Calculated results with some random noise added

At the approximate r2SCAN level, Fe hopping between interstitial positions in tetragonal titanium dioxide [I4_1/amd, no. 141] (anatase, q = +3, unpaired electrons: 5) shows a migration barrier for 3D diffusion of 0.68 eV.